Provenance: each value below was estimated by a machine-learned model emulating the named method, and none was calculated or measured. Some random noise has been added.

In the ML-estimated DFT-r2SCAN description of the Ti_i defect sitting between the yttrium monosilicide film and the germanium(110) surface (remark: an idealized interface), the segregation energy per dopant atom is about -2.74 eV.
ML-estimated DFT-HSE06 | Ba replacing Ca adjacent to Pt replacing Ca in fluorite calcium difluoride | E_b (isolated defects minus complex) for neutral defects | 0.9 eV
ML-estimated DFT-HSE06 predicts the E_bind for neutral pair from neutral constituents (positive if bound) for an arsenic–niobium defect pair (As_{Si}–Nb_{Si}) in diamond cubic silicon to be about 0.9 eV.
Applied to lead(111) on zirconia(-111) (baddeleyite type) with 6.0e14 atoms/cm² of Cl trapped beneath the film (remark: not checked against measurements), ML-estimated DFT-r2SCAN gives the film-substrate work of separation (including relaxation, with the impurity remaining on the surface where it is more stable) as 0.55 J/m2.
For the segregation energy (final minus initial energy as the dopant leaves the semiconductor interior for the best interface site) for N at an interstitial site at the junction of yttrium monosilicide and SiGe(001) (remark: an idealized interface), the ML-estimated DFT-r2SCAN value is -2.4 eV.
The minimum segregation energy (interface minus semiconductor interior, at the most favourable site) that ML-estimated DFT-r2SCAN assigns to the tungsten digermanide (MoSi2 type)/silicon(001) heterointerface hosting an extra Co atom between lattice sites (remark: an idealized interface) is -1.6 eV.
